{"compound": "Mn13Fe2", "space_group": "P-1, #2", "method": "ML-r2SCAN", "mean linear thermal expansion at 300 K [ppm/K]": 15}